Compound, Theory, Remark, Electron Schottky barrier [eV]
Sr5Si3/AlN(0001), ML-r2SCAN with HSE06 band edges, this method failed a lab check, 1.9
YNi on N-terminated diamond(110), ML-r2SCAN with HSE06 band edges, this method failed a lab check, 2.5
MoB/diamond(111), ML-r2SCAN with HSE06 band edges, this method failed a lab check, 4.5
"TaAl3/Si(100), with interfacial Te", ML-r2SCAN with HSE06 band edges, this method failed a lab check, 0.3
PdH/H-terminated diamond(100), ML-r2SCAN with HSE06 band edges, this method failed a lab check, 4.9
ErAu/Ga2AsSb(001), ML-r2SCAN with HSE06 band edges, this method failed a lab check; 4f levels left out, -0.2
TiRh3/β-Ga2O3(100), ML-r2SCAN with HSE06 band edges, this method failed a lab check, 0.4
TiCu on Ga2AsSb(110), ML-r2SCAN with HSE06 band edges, this method failed a lab check, 0.0
PdH/GaN(000-1), ML-r2SCAN with HSE06 band edges, this method failed a lab check, 0.6
Sc3In/3C-SiC(100), ML-r2SCAN with HSE06 band edges, this method failed a lab check, 0.2
"Sc5Si3/Si(110), with interfacial Ge", ML-r2SCAN with HSE06 band edges, this method failed a lab check, 0.3
WSi2/ZnO(0001), ML-r2SCAN with HSE06 band edges, this method failed a lab check, -0.6
Ta3Au on AlGaAs2(110), ML-r2SCAN with HSE06 band edges, this method failed a lab check, 0.8
Ir2Si/AlN(0001), ML-r2SCAN with HSE06 band edges, this method failed a lab check, 3.1
ScRh/Si(111), ML-r2SCAN with HSE06 band edges, this method failed a lab check, 0.3
PdCu/ZnS(001), ML-r2SCAN with HSE06 band edges, this method failed a lab check, 1.6